Estimates, from a fitted model

For each compound: ML-estimated band-gap energy [eV]; ML-estimated melting temperature [K]; ML-estimated coefficient of thermal conductivity [W/(m K)]; ML-estimated ΔH_f [eV/atom]
GaCuY3Se7 is 1.8 1450 0.96 -1.55
Ce0.8La0.2O2 is 3.2 2696 7.1 -3.78
Zn2CdP2 is 1.1 1179 2.15 -0.30
Sm0.7Bi0.3ClO is 3.6 1435 1.28 -2.80
CsPbBr1.46Cl1.54 is 2.6 789 0.356 -1.55
PtLiF3 is 2.8 932 2.87 -1.95
Ta2Ca4S9 is 1.8 1572 1.48 -1.78
B1.97Co0.03MoPb6O12 is 2.7 1064 0.90 -1.72
Pt2SnS5 is 1.3 1223 9.5 -0.48
Ti0.89Ge0.11O2 is 3.2 1791 3.92 -3.12
Sr0.017ZrFe0.153Se2 is 0.54 1612 2.09 -1.44
Na3La0.99Ce0.01P2O8 is 7.4 1440 1.81 -2.91
Cu1.4Ag0.6ZnSnSe4 is 1.0 1077 1.54 -0.46
Cu1.632Ca0.288O0.78N0.3 is 1.6 1285 1.54 -0.75
SrBr0.25B5.75 is 1.3 2734 16.2 -0.52
K3B0.99Al0.01P2 is 2.3 897 1.77 -0.50
Ba2V2ZnS0.03O7.97 is 3.5 1557 1.66 -2.78
Ga7ScO12 [P-1] is 4.9 1956 6.2 -2.47
orthorhombic EuCdGeSe3.8S0.2 [#40] is 2.2 1147 0.93 -1.06
Cr9MnS21 is 1.0 1326 5.9 -0.74
CsCl0.99O0.01 is 7.8 905 0.79 -2.29
Li2.1VAg0.9Se4 is 1.3 868 1.18 -0.82
YLuO3 is 5.9 2587 4.68 -3.92
Ba0.25Ca0.75V2Ni2O8 is 2.1 1580 3.18 -2.28
SbSe7ClF6 is 2.2 467 0.70 -1.02
Cs0.15K0.85F is 10.2 1065 2.27 -2.94
Cu0.399Tl0.021Bi2Se3 is 0.66 933 0.67 -0.33
LuGa3S6 is 2.9 1396 1.49 -1.28
K2GePbS4 is 2.4 1064 0.81 -0.93
Na0.43K0.57AsSe2 is 1.9 677 0.87 -0.64
LiNdGe3Se8 is 1.8 986 0.68 -0.82
Ga0.96In0.04Sb is 0.66 929 14.4 -0.21